A fitted model's guesses for known or invented materials (not simulated directly)

With ML-r2SCAN+rVV10, we obtain for the (22-3) monoclinic CeCs<sub>2</sub>P<sub>2</sub>S<sub>7</sub> surface in C2 a surface energy of 0.31 J/m2.
With ML-RPBE, we obtain for the (111) cubic AlPd surface in Pm-3m a RPBE ΔE<sub>ads</sub>(*O) of -0.43 eV.
Calculations on the In<sub>x</sub>Ga<sub>1−x</sub>Sb (x = 0.125)/GaAs<sub>1−x</sub>Sb<sub>x</sub> (x = 0.8125) heterojunction, (001) orientation, at the in-plane lattice constant of GaSb with ML-HSE06+SOC (remark: this method failed a lab check) yield a conduction band discontinuity ΔE<sub>c</sub> (positive if higher in the second layer) of -0.15 eV.
Calculations on orthorhombic rubidium zinc fluoride in Pnn2 with ML-r2SCAN meta-GGA yield a CBM effective mass of 0.49 m_0.
Calculations on a-Se<sub>0.37</sub>Sb<sub>0.33</sub>S<sub>0.3</sub> with ML-r2SCAN meta-GGA (remark: a learned potential made the glass) yield an ε<sub>s</sub> of 22.3.
With ML-r2SCAN with HSE06 band edges, we obtain for LaIr<sub>5</sub> on a CdS (10-10) substrate (remark: this method failed a lab check) an n-type SBH of -0.05 eV.
With ML-HSE06+SOC, we obtain for the In<sub>x</sub>Ga<sub>1−x</sub>As (x = 0.0625)/In<sub>0.0625</sub>Al<sub>0.9375</sub>As<sub>0.5625</sub>Sb<sub>0.4375</sub> heterojunction, (001) orientation, at the in-plane lattice constant of AlP (remark: this method failed a lab check) a valence band discontinuity ΔE<sub>v</sub> (positive if higher in the first layer) of -0.20 eV.
Calculations on orthorhombic NiO<sub>6</sub>W<sub>2</sub> in Pbcn with ML-HSE06 hybrid DFT yield an estimated band-gap energy of 1.30 eV.
Calculations on ML SnO contacted by CoSi<sub>2</sub> (111) with ML-r2SCAN+rVV10 with HSE06 band edges (remark: this method failed a lab check) yield an n-type SBH of 1.58 eV.
With ML-r2SCAN+rVV10, we obtain for a-Si<sub>0.43</sub>B<sub>0.24</sub>Nb<sub>0.18</sub>P<sub>0.15</sub>O<sub>2.04</sub> (remark: a learned potential made the glass) a tensile modulus of 51.3 GPa.
With ML-DFT (PBEsol), we obtain for trigonal ordered Ba<sub>0.75</sub>Sr<sub>0.25</sub>Zn<sub>2</sub> in P3m1 a shear modulus of elasticity of 15.6 GPa.
Calculations on In0.5Al0.5As/In0.0625Al0.4375Ga0.5Sb on GaAs0.375Sb0.625(110) with ML-HSE06+SOC (remark: this method failed a lab check) yield a valence band discontinuity ΔE<sub>v</sub> (positive if higher in the first layer) of -0.97 eV.
With ML-HSE06+SOC, we obtain for the In<sub>0.8125</sub>Ga<sub>0.1875</sub>As<sub>0.6875</sub>P<sub>0.3125</sub>/In<sub>0.25</sub>Al<sub>0.5625</sub>Ga<sub>0.1875</sub>As<sub>0.4375</sub>Sb<sub>0.5625</sub> heterojunction, (001) orientation, at the in-plane lattice constant of GaAs (remark: this method failed a lab check) a conduction band discontinuity ΔE<sub>c</sub> (positive if higher in the second layer) of 0.62 eV.
Calculations on amorphous Si10Ge27Te63 with ML-HSE06 hybrid DFT (remark: a learned potential made the glass) yield an estimated band gap E<sub>g</sub> excluding band-tail states of 1.33 eV.
With ML-r2SCAN+rVV10, we obtain for monoclinic KTe<sub>2</sub>Ti in P2<sub>1</sub>/m a shear modulus of elasticity of 17.7 GPa.
Calculations on amorphous silicon boron oxynitride (Si<sub>0.54</sub>B<sub>0.46</sub>O<sub>1.469</sub>N<sub>0.2</sub>) with ML-r2SCAN meta-GGA (remark: a learned potential made the glass) yield an ε<sub>s</sub> of 3.92.
Calculations on the cubic NbRh<sub>3</sub> (110)/cubic Mg<sub>2</sub>Si (111) interface with ML-r2SCAN+rVV10 with HSE06 band edges (remark: this method failed a lab check) yield an n-type SBH of 0.14 eV.
Calculations on a LaY gate on a-HfSiO<sub>4</sub> with ML-r2SCAN meta-GGA (remark: a learned potential made the glass) yield an unrelaxed work of separation of 2.97 J/m2.
With an ML model of a learned potential, we obtain for a-Si<sub>0.48</sub>Ti<sub>0.37</sub>Sr<sub>0.15</sub>O<sub>1.85</sub> a density ρ of 3.22 g/cm³.
Calculations on tetragonal GaMg<sub>12</sub>Pd<sub>36</sub>Pt<sub>12</sub>Sn<sub>3</sub> in P4/mmm with ML-PBEsol+SOC yield an electrical resistivity at 300 K of 24.1 μΩ cm.
Calculations on the (01-11) trigonal Co<sub>4</sub>Ta<sub>5</sub>Zr<sub>3</sub> surface in P-3m1 with ML-r2SCAN meta-GGA yield a WF of 3.77 eV.
With an ML model of a dielectric-dependent hybrid+SOC, we obtain for AgSbO3/K0.5Ag0.5TaO3 on K0.5Na0.5TaO3(001) (remark: this method failed a lab check) a valence band discontinuity ΔE<sub>v</sub> (positive if higher in the first layer) of 0.46 eV.
Calculations on trigonal Mg<sub>3</sub>SeTe<sub>2</sub> in P-3m1 with ML-r2SCAN+rVV10 yield a formation energy per atom of -1.14 eV atom⁻¹.
With ML-r2SCAN+rVV10 with HSE06 band edges, we obtain for the orthorhombic TaB (010)/cubic Sc<sub>2</sub>O<sub>3</sub> (100) interface (remark: this method failed a lab check) an n-type SBH of 1.30 eV.
Calculations on orthorhombic Nb<sub>4</sub>Zr in C222 with ML-r2SCAN, quasi-harmonic to first order yield a r²SCAN orientation-averaged coefficient of linear thermal expansion at 300 K of 7.2 ×10⁻⁶ K⁻¹.
With ML-r2SCAN+rVV10 with HSE06 band edges, we obtain for the tetragonal RuO<sub>2</sub> (100)/rhombohedral Ba<sub>3</sub>Nb<sub>2</sub>O<sub>8</sub> (01-15) interface (remark: this method failed a lab check) an n-type SBH of 3.54 eV.
Calculations on the (21-30) surface of Ca7Cd4P4Te5 in P-3m1 with ML-r2SCAN+rVV10 yield an IP of 4.27 eV.
Calculations on orthorhombic CrF<sub>7</sub>Sn in C222<sub>1</sub> (at 300 K) with ML-r2SCAN+U yield an isotopically pure lattice thermal conductivity of 2.89 W/(m K).
With ML-r2SCAN+rVV10, we obtain for monoclinic CaH<sub>8</sub>N<sub>2</sub>O<sub>6</sub>Si<sub>12</sub> in P2<sub>1</sub>/c a CBM effective mass of 1.88 m_0.
Calculations on interstitial H (H_i) in Ta3ErO9 in P2_1/m with an ML model of the study of a defect (r2SCAN, against HSE06's band edges, with one trapped carrier's self-interaction removed) (remark: further charges may be stable) yield a defect formation enthalpy at mid-gap E<sub>F</sub> under the growth conditions most favourable to the defect of -0.22 eV.
With ML-DD-RSH-CAM, we obtain for Si on In's site in GaIn3As4 in P1 (remark: further charges may be stable) a trap level E<sub>t</sub> − E<sub>v</sub> (+1/0) of 0.72 eV.
With ML-r2SCAN+rVV10, we obtain for cubic As<sub>20</sub>Ga<sub>25</sub>K<sub>9</sub> in P-43m a formation energy per atom of -0.42 eV atom⁻¹.